# A fitted model's guesses for materials that may not exist

Crystal  Space group  Theory  me* [m0]
Hf2CrO6  P-1  ML-r2SCAN+U  3
K2B4O7  P-1  ML-DFT-r2SCAN  0.6
Mn(NH3)2Cl2  C2/m  ML-r2SCAN+U+rVV10  0.6
C8H20F2N2O3Pt  P-1  ML-r2SCAN+rVV10  7
Na3Sc2P3O12  Cc  ML-DFT-r2SCAN  11
Si4As2Ru2O15  P1  ML-DFT-r2SCAN  10
Na3Li2CaNbO8  P-1  ML-r2SCAN+rVV10  2.3
Zr2Te4O11Cl2  P-1  ML-DFT-r2SCAN  1.8